Output of a DFT surrogate for materials that may not exist:

Within ML-DFT (r2SCAN), Gd3Pd2 (P21/c) is found to have a reflectance at 550 nm of 53 %.

orthorhombic Ca8 Mn2 Pd3 (Cmmm, no. 65) was studied in ML-DFT (r2SCAN), where its reflectance at 550 nm equals 60 %.

Within ML-DFT (r2SCAN), tetragonal Al5 Cu4 Rh1 (P4/mmm, no. 123) is found to have a reflectance at 550 nm of 66 %.

monoclinic N1 S5 Zr4 (C2/m, no. 12) was studied in ML-DFT (r2SCAN), where its reflectance at 550 nm equals 46 %.

tetragonal Al1 Sc12 Zn3 (P4/mmm, no. 123) was studied in ML-DFT (r2SCAN), where its reflectance at 550 nm equals 51 %.

NbCoBi (I4/mmm) was studied in ML-DFT (r2SCAN), where its reflectance at 550 nm equals 54 %.

Within ML-DFT (r2SCAN), Ti4AsP7Pd2 (Amm2) is found to have a reflectance at 550 nm of 52 %.

Tc10Sb4Ru6C5 (C2/m) was studied in ML-DFT (r2SCAN), where its reflectance at 550 nm equals 57 %.

orthorhombic Te2 Y3 Zn1 (Immm, no. 71) was studied in ML-DFT (r2SCAN), where its reflectance at 550 nm equals 32 %.

monoclinic Ca1 Mg3 (C2/m, no. 12) was studied in ML-DFT (r2SCAN), where its reflectance at 550 nm equals 79 %.

Within ML-DFT (r2SCAN), Ba2Al3ZnGa3Pd4Rh (R3m) is found to have a reflectance at 550 nm of 58 %.

Within ML-DFT (r2SCAN), hexagonal Ba1 Cr4 Fe4 Ga2 La1 (P6/mmm, no. 191) is found to have a reflectance at 550 nm of 51 %.

Within ML-DFT (r2SCAN), tetragonal C4 Nb1 Ti5 (P4/mmm, no. 123) is found to have a reflectance at 550 nm of 48 %.

Within ML-DFT (r2SCAN), cubic Au3 Sc1 (Pm-3m, no. 221) is found to have a reflectance at 550 nm of 47 %.

orthorhombic Au2 Be3 Hf2 Ir1 Zr1 (Amm2, no. 38) was studied in ML-DFT (r2SCAN), where its reflectance at 550 nm equals 50 %.

Within ML-DFT (r2SCAN), monoclinic Ba1 Mg1 Pd4 Sr1 Zn3 (C2/m, no. 12) is found to have a reflectance at 550 nm of 59 %.

monoclinic P5 Sb1 Sc6 (C2/m, no. 12) was studied in ML-r²SCAN+rVV10, where its reflectance at 550 nm equals 41 %.

cubic La3 N1 Tl1 (Pm-3m, no. 221) was studied in ML-r²SCAN+rVV10, where its reflectance at 550 nm equals 54 %.

tetragonal Ca1 N4 Ni2 (I4/mmm, no. 139) was studied in ML-DFT (r2SCAN), where its reflectance at 550 nm equals 43 %.

Within ML-DFT (r2SCAN), cubic F6 La12 Ti1 (Im-3, no. 204) is found to have a reflectance at 550 nm of 62 %.

Y2Ni2B4Te2Rh7 (Cmm2) was studied in ML-DFT (r2SCAN), where its reflectance at 550 nm equals 51 %.

Within ML-DFT (r2SCAN), trigonal Co1 Ir6 Rh5 (P321, no. 150) is found to have a reflectance at 550 nm of 76 %.

Within ML-DFT (r2SCAN), ZnHfN (I4/mmm) is found to have a reflectance at 550 nm of 45 %.

cubic Al2 Au2 Zr1 (F-43m, no. 216) was studied in ML-DFT (r2SCAN), where its reflectance at 550 nm equals 51 %.

Os4TlSb12 (Im-3) was studied in ML-DFT (r2SCAN), where its reflectance at 550 nm equals 48 %.

Within ML-DFT (r2SCAN), CuGe4 (P4/mmm) is found to have a reflectance at 550 nm of 73 %.

tetragonal Ba2 Pd3 Sn4 Zr1 (P-4m2, no. 115) was studied in ML-DFT (r2SCAN), where its reflectance at 550 nm equals 50 %.

Within ML-DFT (r2SCAN), tetragonal Co1 Cu2 Sc3 (P4/mmm, no. 123) is found to have a reflectance at 550 nm of 39 %.

Within ML-DFT (r2SCAN), La2NiIr3Ga4 (P-4m2) is found to have a reflectance at 550 nm of 54 %.

Within ML-DFT (r2SCAN), La2HfFe4Zr3 (P-4m2) is found to have a reflectance at 550 nm of 55 %.

orthorhombic Au1 Ca4 P2 (Cmcm, no. 63) was studied in ML-DFT (r2SCAN), where its reflectance at 550 nm equals 33 %.

Ca2ScZn9 (R-3m) was studied in ML-DFT (r2SCAN), where its reflectance at 550 nm equals 57 %.